Panel (b): Sb2Se2.92S0.08, room-temperature ML-estimated E_g 1.02 eV.